Sr3BiN [P63/mmc] by ML-r²SCAN => modulus of elasticity in shear 24.2 GPa
Sc₂Pt₂Ga₃Ge [Cm] by ML-r²SCAN => modulus of elasticity in shear 64 GPa
Lu₂SeS₂ [Fddd] by ML-r2SCAN+rVV10 => modulus of elasticity in shear 37.0 GPa
Cr₆V₇ [R3̄m] by ML-r²SCAN => modulus of elasticity in shear 73 GPa
Y₄SnAsS₂ [Imma] by ML-r²SCAN => modulus of elasticity in shear 50 GPa
PS [Fm3̄m] by ML-GGA-PBEsol => modulus of elasticity in shear 30.6 GPa
LiAg₃Sc₄Se₈ [R3̄m] by ML-r2SCAN+rVV10 => modulus of elasticity in shear 24.6 GPa
Fe10BAs3O20 [Imm2] by ML-r2SCAN+U => modulus of elasticity in shear 41.8 GPa